{"formula": "MgCu2RhCl6", "sg": "I4/mmm", "xc": "ML-r2SCAN+U", "effective mass of holes in the a–b plane [m_e]": 5}
{"formula": "Ni7Sn4", "sg": "P-6m2", "xc": "ML-r²SCAN", "resistivity × MFP along the best axis [×10⁻¹⁶ Ω m²]": 11}